| Crystal | Space group | System | Functional | Remark | Result |
|---|---|---|---|---|---|
| Nb₃Sb₂Te₅ | I4̄3m | F atom occupying a Te lattice site (FTe) | ML-hybrid DFT (HSE06) | further charges may be stable | E(+/0) - E_VBM 0.71 eV |
| Y₃Au₃Sb₄ | I4̄3d | - | ML-DFT (r2SCAN) | - | optical dielectric constant calculated with r2SCAN 23.0 |
| a-Si₀.₇₆Y₀.₁Ba₀.₀₈B₀.₀₆OxNy (N/(N+O) = 0.58) | - | - | ML-r2SCAN with HSE06's shift | a learned potential made the glass; this method failed a lab check | estimated band gap energy by the Tauc method 4.59 eV |
| CsPO2S | P21/c | (011) surface | ML-DFT (r2SCAN) | - | surface energy γ 0.14 J m-2 |
| Sr₂CoO₂I₂ | I4/mmm | - | ML-r2SCAN+U | - | me* 8.9 m₀ |
| Al₄Sb₃As | P4̄3m | Mg atom occupying an Al lattice site (MgAl) | ML-r2SCAN+rVV10 with HSE06 band edges | further charges may be stable | E(0/-) - E_VBM 0.06 eV |
| LiO₆ | P6/mmm | - | ML-r2SCAN+rVV10, quasi-harmonic to first order | - | direction-averaged linear expansion coefficient αL(300 K) computed with the r2SCAN functional 37.0 10⁻⁶/K |
| Tl₄CrI₆(100) surface | Cccm | - | ML-r2SCAN+U+rVV10 | - | ionization potential 5.09 eV |
| RbCdBrCl2 | P4/mmm | (112) surface | ML-r2SCAN+rVV10 | - | ionization potential 7.08 eV |
| SrHgGe2AuSe6 | P-1 | at 300 K | ML-r2SCAN+rVV10 | - | isotopically pure lattice thermal conductivity 0.45 W/(m K) |
| largely disordered Be₃W on top of a-HfSiO₄ | - | - | ML-DFT (r2SCAN) | a learned potential made the glass | ideal work of separation with unrelaxed surfaces 2.59 J m-2 |
| Nb₆C₅/AlGaAs₂(001) contact | - | - | ML-DFT (r2SCAN) | - | γ_int 1.16 J m-2 |